Estimates for ideal, clean interfaces

crystal, functional, remark, ideal work of separation [J/m^2]
Co(0001)/C-terminated WC(0001) (tungsten carbide structure) stack, ML-r2SCAN+rVV10, "this method has passed no lab check, and failed one on pairs that react", 6.3